Within ML-r2SCAN meta-GGA, hexagonal Ba3YB9O18 (space group P63/m) is found to have an energy separation between the two lowest conduction bands of 0.41 eV.

hexagonal ErZnGa (space group P63/mmc) was studied in ML-r2SCAN meta-GGA, where its ρ0λ product equals 18.1 ×10⁻¹⁶ Ω m².